Machine-learning estimates, not calculations

When a La atom occupying a Hf site beside Ga in place of one Hf atom in HfZrO4 [Pc] (an ordered alloy) is calculated with surrogate HSE06 (remark: shallow levels aren't counted), the +1/0 ionization level above the VBM is 0.64 eV.

We ran surrogate HSE06 on substitutional calcium on the aluminum sublattice paired with a Ni_i interstitial in wurtzite AlN [P63mc] (remark: shallow levels aren't counted) and found that its +1/0 ionization level above the VBM is 1.89 eV.

We ran ML-estimated HSE06 on the Y-on-Hf substitution and the V_Hf defect on neighbouring sites in o-HfO2 [Pca21] (remark: shallow levels aren't counted) and found that its 0/-1 thermodynamic level (from VBM) is 1.1 eV.

We ran ML-estimated HSE06 on the C-on-La substitution with interstitial Li as its nearest neighbour in hexagonal La2O3 (remark: shallow levels aren't counted) and found that its position of the +3/+2 level above the VBM is 0.54 eV.

When the Al-on-Mg substitution immediately neighbouring an extra Ni atom between lattice sites in rock-salt MgO is calculated with ML-estimated HSE06 (remark: shallow levels aren't counted), the E(+3/+2) − E_VBM is 1.8 eV.

We ran ML-predicted HSE06 on a nearest-neighbor pair of a Cl_i interstitial and W at an Al site in theta-Al2O3 (remark: shallow levels aren't counted) and found that its thermodynamic charge transition level (+4/+3) from the valence band is 0.71 eV.

When Ba on the Zr sublattice adjacent to one Sn atom in place of a host Zr atom in monoclinic ZrO2 is calculated with ML-HSE06 (remark: shallow levels aren't counted), the -2/-4 level, VBM-referenced is 4.59 eV.

When Be replacing a Si atom next to Ge on the Si site in β-Si3N4 is calculated with ML-estimated HSE06 (remark: shallow levels aren't counted), the energy of the -1/-2 transition above the valence band top is 1.51 eV.